Estimates, from a fitted model

Table. ML-estimated bandgap [eV].
La0.85Mo0.15CoO3 is 1.08
CaCuO8S2 [#12] is 3.27
InSb0.27As0.73 is 0.19
O14P5Tl3 [#157] is 5.20
Hf0.2Ti0.8Se2 is 0.09
Cu7ISe5Te is 1.03
Sb2Te1.8384S1.0706In0.06F0.01 is 0.58
K0.01FeBi0.99O3 is 2.20
O7Cl5 is 3.67
Li0.75Na0.25Sc2Cl5 is 1.40
K2GeSe2.25O0.75 is 2.57
Ge0.99Ti0.01O2 is 4.70
Ga1.2Cu0.9Se2.1 is 1.59
Sn0.73V0.27O2 is 2.45
Ge2Na4Se6Zn [#5] is 2.46
FeInO5Zn2 is 2.22
CoCu1.84Zn0.16O3 is 1.32
Ca(HgN)2 is 1.09
Cs2Se is 3.26
FeNd4OSe6 is 1.14
In1.8Fe0.2O3 [#206] is 2.92
Sr4Gd2ZnSn3S14 is 2.43
As4Ho2S3Se10 is 1.49
Sr3Ta4Cr3O22 is 2.34